# Output of a DFT surrogate for materials that may not exist (not first-principles results)

Zr0.67Hf0.26Ge0.07O2 glass by ML-r²SCAN (remark: a learned potential made the glass) → total dielectric constant (electronic + ionic) 21.5
F-43m ZnS(110) on Fm-3m Li3Sb(111) by ML-r2SCAN+rVV10 (remark: this method failed a lab check) → W_sep 0.62 J/m^2
mercury beryllium sulfide HgBe3S4 in P-4m2, No. 115 by ML-HSE06 → estimated band gap 2.83 eV
Hf2Ga intermetallic in P-6m2, No. 187 by ML-r²SCAN (remark: without LO-TO splitting) → highest Γ-point phonon frequency 204 cm^-1
Hf(0001)/Ta-ended 211 MAX-structured Ta2AlC(0001) by ML-r2SCAN+rVV10 (remark: this method failed a lab check) → W_sep 4.59 J/m^2
ScAu3 intermetallic in P63/mmc, No. 194, (10-10)-oriented surface by ML-r²SCAN → E_vac − EF 4.69 eV
Li4RuGa2 intermetallic in R-3m, No. 166 by ML-r2SCAN, quasi-harmonic to first order → αV/3 at 300 K (r2SCAN) 28.7 ppm/°C
Li4Nd4TiS4O6 in P-6, No. 174 by ML-r²SCAN → me* 3.7 m0